These calculated values have been blurred a little, so none is exact

crystal	space group	system	theory	remark	+6/+4 level relative to the VBM [eV]
HfO2	Pca21	C replacing an O atom next to Ti replacing a Hf atom	approximate HSE06	the host may rearrange around C_O–Ti_Hf(+6); C_O–Ti_Hf(+6) may not be converged; the host may rearrange around C_O–Ti_Hf(+4)	2.31